# Learned estimates of DFT results for real and hypothetical materials (not first-principles results)

Calculations on Ni4Be3Al (No. 123) with ML-r2SCAN+rVV10 yield a formation energy of -0.51 eV atom⁻¹.
Calculations on amorphous Si–Zr–O–N (31.8 at.% Si, 5.2 at.% Zr, 40.9 at.% O and 22 at.% N) with ML-r2SCAN+rVV10 (remark: a learned potential made the glass) yield a density of 2.99 g/cm^3.